Machine-learning estimates for real and hypothetical materials (not calculations).

a-Zr0.97Al0.03O1.99 was studied in ML-r²SCAN+rVV10 (remark: a learned potential made the glass), where its modulus of elasticity in tension equals 141 GPa. Within ML-r²SCAN with hybrid band edges, amorphous Ga0.8Ti0.2O1.6 on 4H-SiC (remark: a learned potential made the glass; this method failed a lab check) is found to have a CBO (Ga0.8Ti0.2O1.6 − 4H-SiC) of -0.3 eV.